compound, space group, system, method, result
ErCu7Sb3Rh, "Cmmm, no. 65", (0 1 0) facet, ML-r2SCAN, H adsorption energy (r2SCAN) -0.1 eV
Ge2Co, "Pmma, no. 51", (0 0 1) facet, an ML model of the study of adsorption in HSE06+D4 (starting from r2SCAN's structures), "S* adsorption energy ΔE_ads (hybrid DFT, HSE06+D4) -0.9 eV"
MgAg2Ge2, "I4/mmm, no. 139", (1 0 3) facet, ML-r2SCAN, Cl adsorption energy (r2SCAN) -1.4 eV
Zr2V3Ru, "P6_3/mmc, no. 194", (11-21) facet, ML-r2SCAN, O adsorption energy (r2SCAN) -3.5 eV
molybdenum, "Im-3m, no. 229", (1 1 0) facet, ML-r2SCAN, H2O adsorption energy using the regularized-restored SCAN (r²SCAN) functional -0.6 eV
SiAl, "Pm-3m, no. 221", (1 1 0) facet, ML-RPBE, CO adsorption energy (RPBE) -0.5 eV
MgHg2Cd2Te5, "C2, no. 5", (1 0 0) facet, an ML model of the study of adsorption in HSE06 (starting from r2SCAN+rVV10's structures), E_ads(H) from HSE06 1.4 eV
SrBScTe4, "P2/m, no. 10", (1 1 1) facet, an ML model of the study of adsorption in HSE06+D4 (starting from r2SCAN's structures), E_ads of CO (HSE06+D4) -0.8 eV